Values estimated by a neural network for possibly hypothetical materials (not first-principles results).

PdRh(SO4)2 in C2/m
functional: ML-r²SCAN
predicted band gap volume deformation potential: -0.20 eV

alpha-Bi(SeO3)Cl
functional: ML-r²SCAN
predicted band gap volume deformation potential: 0.87 eV

monoclinic Ca1 N1 P1 Zn2 in #4
functional: ML-r²SCAN
predicted band gap volume deformation potential: -0.57 eV

monoclinic barium manganese titanium oxide (BaMn3TiO8) in #8
functional: ML-r2SCAN+U
predicted band gap volume deformation potential: 0.79 eV

monoclinic barium magnesium manganese oxide (BaMgMn2O6) in #7
functional: ML-r2SCAN+U
predicted band gap volume deformation potential: -2.05 eV

orthorhombic Bi1 Fe1 In1 Mn1 O7 in #19
functional: ML-r2SCAN+U
predicted band gap volume deformation potential: 0.35 eV

tetragonal Ta2NiRuSn2 intermetallic in #122
functional: ML-r²SCAN
predicted band gap volume deformation potential: 0.45 eV

monoclinic tungsten tantalum molybdenum oxide (W2TaMoO6) in #14
functional: ML-r2SCAN+U
predicted band gap volume deformation potential: 0.28 eV